Y2BeS4 in Fd-3m by ML-r2SCAN → high-frequency relative permittivity 5.85
Cs3Na6V4Se12S in I-42m by ML-r2SCAN → r2SCAN electronic dielectric constant 4.68
Sr3Y4O9 in Cc by ML-HSE06 → high-frequency relative permittivity 3.60
Sr2ZnSb2 in Cmc2_1 by ML-r2SCAN and r2SCAN+rVV10 → high-frequency relative permittivity 10.4
potassium triniobate (KNb3O8) in P2_1/m by ML-r2SCAN → r2SCAN electronic dielectric constant 3.96
calcium hydroxide bromide (Ca(OH)Br) in C2/m by ML-HSE06 → high-frequency relative permittivity 2.84
Y2VBi2BrO8 in Ima2 by ML-r2SCAN → high-frequency relative permittivity 4.87
yttrium pyrogermanate (Y2Ge2O7) in P2_1/c by ML-HSE06 → high-frequency relative permittivity 3.15
Sr2Ga3SnTe3As3 in P63mc by ML-HSE06 → high-frequency relative permittivity 10.6
KBa4B3N6 in Im-3m by ML-r2SCAN → high-frequency relative permittivity 4.01
Mo2WSe6 in Pna2_1 by ML-r2SCAN+rVV10 and HSE06 → high-frequency relative permittivity 11.5
Cs7KSnSb7S24 in Cmc2_1 by ML-r2SCAN and r2SCAN+rVV10 → high-frequency relative permittivity 5.00
AuYO3 in R-3c by ML-HSE06 → high-frequency relative permittivity 5.08
BaCu2O2 in I4_1/amd by ML-r2SCAN → high-frequency relative permittivity 5.47
Li4Hf2Ta2Al2H6Ru3 in R3m by ML-r2SCAN → high-frequency relative permittivity 16.5
CrPoI in F-43m by ML-HSE06 → high-frequency relative permittivity 9.3
Ca2ZnCrIn2WN8 in I-42m by ML-HSE06 → high-frequency relative permittivity 6.10
CsLaO2 in P2 by ML-HSE06 → high-frequency relative permittivity 3.35
Ca2YWO7 in P1 by ML-r2SCAN+U and HSE06 → high-frequency relative permittivity 4.16
PdGeS in P2_13 by ML-r2SCAN → high-frequency relative permittivity 25.8
CuC4O2H4Cl2 in P212121 by ML-HSE06 → high-frequency relative permittivity 2.91
Cs7GaGe7Se16 in C2/m by ML-r2SCAN and r2SCAN+rVV10 → high-frequency relative permittivity 4.58
CsAcHgTe3 in Cmcm by ML-r2SCAN → r2SCAN electronic dielectric constant 6.29
GaInO3 in P6_3cm by ML-r2SCAN → r2SCAN electronic dielectric constant 4.14